# Output of a DFT surrogate for possibly hypothetical materials

ML-r²SCAN run on cubic SrAg5 (F-43m) finished: net spin moment = 0.000 μ_B/atom